{"compound": "RbCuBr3", "space_group": "C2/c", "system": "at 300 K", "method": "ML-r2SCAN+rVV10", "κL (isotopically pure) [W/(m K)]": 0.40}
{"compound": "Li2Cd2SbP", "space_group": "R3m", "system": "temperature: 300", "method": "ML-r2SCAN+rVV10", "r2SCAN-BTE orientationally averaged lattice thermal conductivity at 300 K in the isotopically pure limit [W/(m K)]": 1.79}